Machine-learning estimates, not calculations

Task: estimate the ML-r2SCAN+rVV10 result for tetragonal Pd4S (100) on top of tetragonal Mo2N (101).
Answer: work of separation 4.87 J/m²

Task: estimate the ML-r2SCAN+rVV10 result for Pm-3m SrTl(110) on Pm-3m YB6(111).
Answer: work of separation 1.16 J/m²

Task: estimate the ML-r2SCAN+rVV10 result for cubic Ir (111) on top of tetragonal Ta4N5 (100).
Answer: work of separation 3.82 J/m²

Task: estimate the ML-r2SCAN+rVV10 result for orthorhombic Sr2SnS4 (100) on top of cubic TiNiSn (110).
Answer: work of separation 1.52 J/m²

Q: What does ML-r2SCAN+rVV10 give for cubic ZnSe2 (100) on top of tetragonal SrHCl (001)?
A: The work of separation is 0.22 J/m².

Q: What does ML-r2SCAN+rVV10 give for Pb (001)/Si-terminated Ti3SiC2 (0001) (remark: this method has passed no lab check, and failed one on pairs that react)?
A: The work of separation is 1.1 J/m².

Q: What does ML-r2SCAN+rVV10 give for tetragonal NbRu (101) on top of orthorhombic Zn2SnO4 (001) [spinel (100)] (remark: this method failed a lab check: work of separation)?
A: The work of separation is 3.01 J/m².

Task: estimate the ML-r2SCAN+rVV10 result for tetragonal TiH2 (101) on top of hexagonal Pd2Si (10-10).
Answer: work of separation 2.23 J/m²

Q: What does ML-r2SCAN+rVV10 give for tetragonal Nb4N5 (001) on top of cubic MgO (100) (remark: this method failed a lab check: work of separation)?
A: The work of separation is 0.76 J/m².

Task: estimate the ML-r2SCAN+rVV10 result for Cmcm ScSi(010) on I4/mmm Pt2Si(100).
Answer: work of separation 3.19 J/m²

Q: What does ML-r2SCAN+rVV10 give for rhombohedral Ni3Se2 (10-11) on top of cubic Co2MnSi (110)?
A: The work of separation is 2.04 J/m².

Task: estimate the ML-r2SCAN+rVV10 result for tetragonal LaCuOSe (102) on top of cubic CsPbBr3 (100).
Answer: work of separation 0.72 J/m²

Q: What does ML-r2SCAN+rVV10 give for tetragonal SrZnF4 (001) on top of orthorhombic Ag2O3 (010)?
A: The work of separation is 1.15 J/m².

Q: What does ML-r2SCAN+rVV10 give for cubic PaN (100) on top of cubic SiC2N4 (100) (remark: this method failed a lab check: work of separation)?
A: The work of separation is 2.44 J/m².

Q: What does ML-r2SCAN+rVV10 give for P6/mmm TaB2(0001) on P63/mcm Hf5Ge3(10-10)?
A: The work of separation is 4.7 J/m².

Task: estimate the ML-r2SCAN+rVV10 result for cubic Cu (100) on top of rhombohedral KErS2 (0001) (remark: this method failed a lab check: work of separation).
Answer: work of separation 0.36 J/m²